According to ML-r²SCAN + spin-orbit coupling, C4H14MoO2In4 in P-1 has a spin-orbit-induced spin splitting in the conduction band of 0.0 meV. At the ML-r²SCAN level, Al3O24Y13 in C2 shows a vibrational free energy F_vib at T = 100 K of 64.4 meV atom⁻¹. According to ML-r²SCAN, LiCa3SbS6 in R-3c has a mean energy of the longitudinal polar phonons of 37.0 meV. According to ML-r²SCAN+rVV10, Ir2PdS4Tl2 in Fmmm has a separation between the lowest conduction band and the next one of the same spin of 0.26 eV. At the ML-r²SCAN level, the (010) surface of O3TiY in Pbcm shows an estimated surface band gap of 0.43 eV. According to ML-r²SCAN, Mn5Mo4Nb in P4/mmm has a lowest of the three principal unscreened plasma energies of 2.56 eV. According to ML-r²SCAN, Ge2O7Tl6 in P-3 has an estimated bandgap volume deformation potential αV of 4.31 eV. According to ML-GW (G0W0 from r²SCAN), B24Si5 in P1 has an estimated direct band gap of 2.33 eV. According to ML-r²SCAN, RbHgPb in P321 has a real dielectric function ε1(633 nm) of 3.8. At the ML-HSE level, the (-111) surface of Ge18H20NiO6P4 in P-1 (from the bulk band edges) shows an electron affinity (EA) of 3.16 eV. According to ML-r²SCAN+U, Zn2CoS4 in I4/mmm has a longitudinal wave velocity of 5.22 km s⁻¹. At the ML-r²SCAN level, Cu4MgNi in P-6m2 shows a second-order elastic constant C44 of 49.9 GPa.